Calculated results with some random noise added

## Si (elemental silicon), P_Si-Niᵢ complex
approximate HSE results
binding energy of the complex (> 0 is attractive) for (P_Si–Niᵢ)× formed from P_Si• + Niᵢ× + e⁻: -0.21 eV

## o-hafnium(IV) oxide (#29), C_O-Mg_Hf complex
approximate HSE results
binding energy of the complex (> 0 is attractive) for (C_O–Mg_Hf)′′′′ formed from C_O′′ + Mg_Hf′′: -1.32 eV

## alpha-aluminum(III) oxide (#167), C_Al-Cl_O complex
approximate HSE results
remark: C_Al–Cl_O(-4) can rearrange into a lower defect; C_Al–Cl_O(-4) has rearranged away from the named sites; C_Al–Cl_O(-4) may not be converged; C_Al–Cl_O can rearrange into a lower defect; the host may rearrange around C_Al(-3); the host may rearrange around Cl_O(-1)
binding energy of the complex (> 0 is attractive) for (C_Al–Cl_O)′′′′ formed from C_Al′′′ + Cl_O′: 5.47 eV

## rutile germanium(IV) oxide (#136), As_Ge-Hᵢ complex
approximate HSE results
binding energy of the complex (> 0 is attractive) for EF at the VBM: -0.42 eV

## Ge (germanium), Al_Ge-C_Ge complex
approximate HSE results
binding energy of the complex (> 0 is attractive) for neutral defects: 0.57 eV

## wurtzite ZnO (P63mc), interstitial H next to interstitial H
approximate HSE results
binding energy of the complex (> 0 is attractive) for (Hᵢ–Hᵢ)•• formed from Hᵢ• + Hᵢ•: 0.09 eV

## InGaZnO₄ (indium gallium zinc oxide) (#10), N_O-V_O complex, ordered mixed crystal
approximate HSE results
remark: the host may rearrange around N_O–v_O(+7); N_O–v_O(+7) may not be converged; N_O(+5) may not be converged
binding energy of the complex (> 0 is attractive) for EF at the VBM: -1.85 eV

## ZnTe (zinc telluride), V_Te-Hᵢ complex
approximate HSE results
remark: v_Te–H_i can rearrange into a lower defect; v_Te can rearrange into a lower defect
binding energy of the complex (> 0 is attractive) for neutral defects: 1.55 eV

## MgO (Fm-3m), Al on Mg's site next to a vacancy of Mg
approximate HSE results
binding energy of the complex (> 0 is attractive) for (Al_Mg–V_Mg)• formed from Al_Mg• + V_Mg×: 0.45 eV

## 4H-carborundum, boron replacing carbon paired with vanadium replacing silicon
approximate HSE results
binding energy of the complex (> 0 is attractive) for (B_C–vanadium_Si)× formed from B_C′ + vanadium_Si•: 1.12 eV

## cubic scandium sesquioxide, Al_Sc-Al_Sc complex
approximate HSE results
binding energy of the complex (> 0 is attractive) for Fermi level at the host's own trapped hole's level: -0.21 eV

## zinc-blende Si₀.₅Ge₀.₅, B_Ge-B_Ge complex, ordered mixed crystal
approximate HSE results
binding energy of the complex (> 0 is attractive) for neutral defects: 0.36 eV

## monoclinic ZrO2 (P21/c), Ge on Zr's site next to a vacancy of O
approximate HSE results
binding energy of the complex (> 0 is attractive) for (Ge_Zr–V_O)•• formed from Ge_Zr× + V_O••: 0.87 eV

## antiferrodistortive strontium titanium trioxide, Mg_Ti-Sc_Ti complex
approximate HSE results
remark: sensitive to the host's soft mode; the perfect host can distort, which the reference lacks; Mg_Ti–Sc_Ti(0) has rearranged away from the named sites; the host may rearrange around Mg_Ti–Sc_Ti(0); the host may rearrange around Mg_Ti(0)
binding energy of the complex (> 0 is attractive) for (Mg_Ti–Sc_Ti)× formed from Mg_Ti× + Sc_Ti′ + h⁺: -0.33 eV

## C-type yttrium sesquioxide, Hf_Y-Hᵢ complex
approximate HSE results
binding energy of the complex (> 0 is attractive) for (Hf_Y–Hᵢ)′ formed from Hf_Y× + Hᵢ′: -0.14 eV

## hexagonal La2O3 (P-3m1), Hf on La's site next to Si on La's site
approximate HSE results
remark: the host may rearrange around Hf_La–Si_La(+5)
binding energy of the complex (> 0 is attractive) for (Hf_La–Si_La)••••• formed from Hf_La• + Si_La• + 3 h⁺: 0.73 eV

## wurtzite GaN (P63mc), Be on Ga's site next to F on N's site
approximate HSE results
binding energy of the complex (> 0 is attractive) for neutral defects: 3.5 eV

## InP (indium monophosphide), Cd_In-Zn_In complex
approximate HSE results
remark: the host may rearrange around Cd_In–Zn_In(0)
binding energy of the complex (> 0 is attractive) for neutral defects: 1.03 eV

## sinoite (disilicon dinitride oxide), C_N-V_O complex
approximate HSE results
binding energy of the complex (> 0 is attractive) for (C_N–V_O)•• formed from C_N× + V_O••: -0.2 eV

## beta-Ga2O3 (C2/m), C on O's site next to Sn on Ga's site
approximate HSE results
remark: C_O–Sn_Ga(+5) may not be converged
binding energy of the complex (> 0 is attractive) for (C_O–Sn_Ga)••••• formed from C_O•••• + Sn_Ga•: -1.13 eV

## h-boron nitride, C_B-Mg_B complex
approximate HSE results
binding energy of the complex (> 0 is attractive) for (C_B–Mg_B)• formed from C_B• + Mg_B×: 0.97 eV

## wurtzite beryllium monoxide (#186), Li_Be-Li_Be complex
approximate HSE results
binding energy of the complex (> 0 is attractive) for (Li_Be–Li_Be)• formed from Li_Be× + Li_Be•: 0.64 eV

## quartz (silicon(IV) oxide) (#154), Mg_Si-N_O complex
approximate HSE results
remark: Mg_Si–N_O(-3) may not be converged; Mg_Si–N_O can rearrange into a lower defect
binding energy of the complex (> 0 is attractive) for (Mg_Si–N_O)′′′ formed from Mg_Si′′ + N_O′: -2.06 eV

## GaP (gallium monophosphide), Cd_Ga-Cd_Ga complex
approximate HSE results
binding energy of the complex (> 0 is attractive) for EF at the CBM: -0.01 eV

## GaAs (gallium monoarsenide), Ga_As-Ga_As complex
approximate HSE results
binding energy of the complex (> 0 is attractive) for (Ga_As–Ga_As)•• formed from Ga_As• + Ga_As•: 0.56 eV

## rutile tin(IV) oxide, Ta_Sn-V_Sn complex
approximate HSE results
remark: the host may rearrange around Ta_Sn–v_Sn(0); Ta_Sn–v_Sn can rearrange into a lower defect; the host may rearrange around v_Sn(-1); v_Sn can rearrange into a lower defect
binding energy of the complex (> 0 is attractive) for (Ta_Sn–V_Sn)× formed from Ta_Sn• + V_Sn′: 2.11 eV

## ordered Hf₀.₅Zr₀.₅O₂ (#7), Mg_Hf-W_Hf complex, ordered mixed crystal
approximate HSE results
remark: some electrons of Mg_Hf–W_Hf(-5) may be the host's own; Mg_Hf–W_Hf(-5) may not be converged; some electrons of W_Hf(-3) may be the host's own
binding energy of the complex (> 0 is attractive) for (Mg_Hf–W_Hf)′′′′′ formed from Mg_Hf′′ + W_Hf′′′: -0.75 eV

## AlN (aluminium nitride), V_Al-V_N complex
approximate HSE results
remark: v_Al can rearrange into a lower defect
binding energy of the complex (> 0 is attractive) for EF at midgap: 3.22 eV

## 2H-tungsten(IV) selenide (#194), Cl_Se-V_W complex
approximate HSE results
binding energy of the complex (> 0 is attractive) for (Cl_Se–V_W)′ formed from Cl_Se• + V_W′′: 2.13 eV

## C (Fd-3m), B on C's site next to Mg on C's site
approximate HSE results
binding energy of the complex (> 0 is attractive) for EF at the VBM: 3.32 eV

## bixbyite diindium trioxide (#206), Mg_In-Zn_In complex
approximate HSE results
binding energy of the complex (> 0 is attractive) for (Mg_In–Zn_In)′′ formed from Mg_In′ + Zn_In′: 0.11 eV

## β-trisilicon tetranitride, O_N-Si_N complex
approximate HSE results
binding energy of the complex (> 0 is attractive) for EF at midgap: 0.11 eV